# A fitted model's guesses for known or invented materials (not calculations)

According to ML-DFT-r2SCAN, Rb3Ba3Na2CeReO11 (space group C2/m) has a distance to the next valence band of 0.006 eV. According to ML-DFT-r2SCAN, AgGeAlSe3 (space group P3m1) has a distance to the next valence band of 0.572 eV. At the ML-r2SCAN+rVV10 level, C12H8Mo2Te4S (space group C2/c) shows a distance to the next valence band of 0.004 eV. At the ML-r2SCAN+rVV10 level, C2H8NO3P (space group C2/c) shows a distance to the next valence band of 0.002 eV.